Estimated by a model fitted to DFT

ZnGa2O4(100)/KZnF3(110) interface by ML-predicted r2SCAN+rVV10 => work of separation 1.76 J/m²
YB6(111)/MgCl2(0001) interface by ML-predicted r2SCAN+rVV10 (remark: this method failed a lab check: work of separation) => work of separation 0.21 J/m²
NdTe(100)/AgSbF6(100) interface by ML-predicted r2SCAN+rVV10 (remark: this method failed a lab check: work of separation) => work of separation 2.57 J/m²
Cu3Al(100)/InSbS3(001) interface by ML-predicted r2SCAN+rVV10 (remark: this method failed a lab check: work of separation) => work of separation 1.02 J/m²
Pd(110)/YTaO4(001) interface by ML-predicted r2SCAN+rVV10 (remark: this method failed a lab check: work of separation) => work of separation 1.28 J/m²
CoGa3(001)/LiF(100) interface by ML-predicted r2SCAN+rVV10 (remark: this method failed a lab check: work of separation) => work of separation 0.39 J/m²
YIr2(111)/tetragonal GeO2(101) interface by ML-predicted r2SCAN+rVV10 (remark: this method failed a lab check: work of separation) => work of separation 2.97 J/m²
Cu(111) deposited on Ti2N(101) by ML-predicted r2SCAN+rVV10 (remark: this method has passed no lab check, and failed one on pairs that react) => work of separation 2.8 J/m²